Estimated by a model fitted to DFT

Compound  Theory  Remark  Work of separation (WoS) [J/m2]
Fm-3m TiN(100) on R-3m TlBiS2(10-11)  ML-estimated r²SCAN+rVV10  this method failed a lab check: work of separation  0.6
AlSb (111)B (F-43m) deposited on PbS (111) (Fm-3m)  ML-estimated r²SCAN+rVV10  -  1.2